Calculated results with some random noise added

At the approximate r2SCAN level, vacancy-mediated Sc diffusion in Al2O3 (R-3c) (corundum, on Al's site, paired with a vacancy of Al, charge -3) shows an energy barrier for diffusion (excluding formation) (in all three dimensions) of 2.3 eV.
According to approximate HSE06, magnesium substituting for hafnium next to a vacancy on the oxygen site in monoclinic HfO2 (P21/c) has a binding energy (attraction positive) for Mg_Hf(-2) + v_O(+2) → Mg_Hf–v_O(0) of 1.89 eV.
At the approximate HSE06 level, the +1 state of In interstitial in Si2N2O (orthorhombic) shows a migration barrier (along [0 0 1]) of 1.56 eV.
At the approximate hybrid DFT (HSE06) level, a complex of a vanadium atom occupying a silicon lattice site and a sulfur atom occupying a carbon lattice site in 4H-silicon carbide shows an ε(3+/2+) − E_v of 0.61 eV.
According to approximate HSE06, vanadium hopping between interstitial positions in bulk 2H-tungsten disulphide (P63/mmc) (+2 charge state, unpaired electrons: 3) (remark: r2SCAN's barrier changed by -0.15 eV from the smaller supercell to the larger, so it may not be converged in the cell's size) has a migration energy for two-dimensional diffusion in the (0 0 1) plane of 1.41 eV.
According to approximate r2SCAN, the +2 state of Ta(i) in AlN (wurtzite, unpaired electrons: 1) has a rate-limiting migration barrier (within the (0 0 1) plane) of 1.59 eV.
According to approximate HSE06, an O atom occupying a N site paired with a V_B vacancy in BN (F-43m) has a binding energy (positive if they attract) (O_N(+1) + v_B(-1) → O_N–v_B(0)) of 2.89 eV.
According to approximate HSE06, diffusing F interstitials with charge -1 in quartz-type GeO2 has a migration barrier (along [0 0 1]) of 0.12 eV.
According to approximate HSE06, the nearest-neighbour configuration of a single Y atom replacing Hf and La on the Hf sublattice in hafnon, HfSiO4 has a binding energy (positive if they attract) (La_Hf(+1) + Y_Hf(-1) → La_Hf–Y_Hf(0)) of -0.21 eV.
At the approximate HSE06 level, the Ca_Y-Ca_Y complex in bixbyite Y2O3 (remark: the host may rearrange around Ca_Y–Ca_Y(+1); the host may rearrange around Ca_Y(+1)) shows a fixed-charge binding energy for Ca_Y(0) + Ca_Y(+1) → Ca_Y–Ca_Y(+1) of 0.53 eV.
At the approximate HSE06 level, the nearest-neighbour pair of one As atom in place of a host Si atom and one C atom in place of a host O atom in alpha-quartz SiO2 (P3221) (remark: As_Si–C_O(+1) can rearrange into a lower defect; As_Si–C_O can rearrange into a lower defect) shows a ε(+1/0) referenced to the valence band edge of 3.02 eV.
At the approximate HSE06 level, substitutional Li on the Zn sublattice paired with Si at a Zn site in wurtzite ZnO (remark: a level of Li_Zn(0) may be missing; Li_Zn probably holds its hole too weakly here) shows a neutral-state association energy of 3.59 eV.
According to approximate HSE06, Al occupying one Zn site with O at an interstitial site as its nearest neighbour in crystalline InGaZnO4, with Ga and Zn ordered in rows has a reaction energy gain for Al_Zn(+1) + O_i(0) → Al_Zn–O_i(+1) of 0.31 eV.
At the approximate HSE06 level, the Mn_Ga-F_i complex in wurtzite GaN (remark: Mn_Ga–F_i can rearrange into a lower defect; F_i can rearrange into a lower defect) shows a binding energy (positive if they attract) (Mn_Ga(-1) + F_i(-1) → Mn_Ga–F_i(-2)) of -0.21 eV.
According to approximate HSE06, interstitially diffusing As in charge state -1 in zinc-blende GaP has a migration enthalpy (in all three dimensions) of 0.93 eV.
At the approximate HSE06 level, interstitial H adjacent to a vacancy on the Sc sublattice in bixbyite Sc2O3 shows a E_C − ε(0/-2) of 3.51 eV.